Estimated by a model fitted to DFT

ML-predicted r2SCAN+rVV10 run on C2/m TaAs2(10-1) on Fdd2 Y3Ge5(010) finished: interface separation energy = 1.47 J/m²
ML-predicted r2SCAN+rVV10 run on cubic LaMg₂(100) on top of rock-salt KF(100) (remark: this method failed a lab check: work of separation) finished: interface separation energy = 0.5 J/m²
ML-predicted r2SCAN+rVV10 run on hcp Os(101̄1) on top of cubic Ge(100) (remark: this method failed a lab check: work of separation) finished: interface separation energy = 3.62 J/m²
ML-predicted r2SCAN+rVV10 run on Fd-3m LaRh2(111) on P63/mmc BaNiO3(10-10) (remark: this method failed a lab check: work of separation) finished: interface separation energy = 2.72 J/m²
ML-predicted r2SCAN+rVV10 run on MgF₂(110) with a Ce(111) overlayer (remark: this method failed a lab check: a work of adhesion's change between two substrates) finished: work of interfacial separation per unit area = 0.88 J/m²
ML-predicted r2SCAN+rVV10 run on quartz-type SiO₂(0001) with a RuAl(110) overlayer (remark: this method failed a lab check: a work of adhesion's change between two substrates) finished: work of interfacial separation per unit area = 0.32 J/m²
ML-predicted r2SCAN+rVV10 run on hexagonal Cd(101̄1) on top of orthorhombic LaRh(010) finished: interface separation energy = 1.77 J/m²
ML-predicted r2SCAN+rVV10 run on P63mc AlN(0001)B on Pna21 ZnGeN2(100) finished: interface separation energy = 3.17 J/m²
ML-predicted r2SCAN+rVV10 run on P4/mmm PdHg(101) on Pnma Ni2Si(100) finished: interface separation energy = 2.56 J/m²
ML-predicted r2SCAN+rVV10 run on rhombohedral Sb(0001) on top of rhombohedral ZnPdF₆(011̄2) (remark: this method failed a lab check: work of separation) finished: interface separation energy = 0.87 J/m²
ML-predicted r2SCAN+rVV10 run on orthorhombic YGe₃(010) on top of orthorhombic PtGeSe(010) (remark: this method failed a lab check: work of separation) finished: interface separation energy = 2.41 J/m²
ML-predicted r2SCAN+rVV10 run on Pm-3n V3Ge(100) on I4/mcm Pt3Ge(101) finished: interface separation energy = 4.25 J/m²
ML-predicted r2SCAN+rVV10 run on HfC(110) with an Au(111) overlayer (remark: this method has passed no lab check, and failed one on pairs that react) finished: work of interfacial separation per unit area = 3.36 J/m²
ML-predicted r2SCAN+rVV10 run on Fm-3m Fe3Si(100) on Pm-3m CsCl(100) (remark: this method failed a lab check: work of separation) finished: interface separation energy = 0.65 J/m²
ML-predicted r2SCAN+rVV10 run on α-MoGe₂(101) on top of orthorhombic NiGe(011) finished: interface separation energy = 2.89 J/m²
ML-predicted r2SCAN+rVV10 run on P-31m BaSb2O6(10-12) on C2/c CaAl4O7(110) finished: interface separation energy = 1.99 J/m²